Estimates, from a fitted model

Table. ML-estimated bulk modulus K [gigapascals].
YHS2, 40
Ba2GdTa0.94Nb0.06O6 (Fm-3m), 150
CaCrTe0.99K0.01O6, 100
Ni$_2$Ga$_2$O, 120
Rb$_3$BaBi$_9$Se$_{16}$, 30
SrCsCl$_3$, 22
Rb$_2$CuSeO$_4$Cl$_2$, 18
ScAlSe3, 36
CoCu$_2$As$_4$O$_9$, 40
Pr$_{6.65}$Gd$_{0.35}$BP$_2$O$_{17}$, 130
Zn$_{1.92}$Ti$_{0.9984}$Sn$_{0.0416}$O$_4$, 160
Li0.95K0.05F, 64
Mn0.9894La0.0306S, 64
YPdSn, 100
Eu$_6$O$_{12}$S (R-3, #148), 140
RuSb$_3$, 100
MnH4C6N6, 21
CeFeO3, 170
Cu$_5$Sn$_3$, 90
Sr$_{0.7}$Ca$_{0.3}$CeO$_3$, 110
Fe$_{1.71}$Mg$_{0.29}$SiO$_4$, 150
Br$_{0.95}$Cl$_{0.05}$ (Cmce, #64), 8
ZrC$_{0.94}$O$_{0.06}$, 220
Ti$_5$NiAs$_2$, 140
NiMoS$_4$, 54
Mn2Al, 150
Ir3C, 350
Cr$_3$S, 140
H$_{1.97}$F$_{0.03}$, 0.9
AsCdFZn (P4/nmm, #129), 66
Gd$_2$InSi$_2$, 76
V$_{0.998}$Mn$_{0.002}$CO$_3$, 130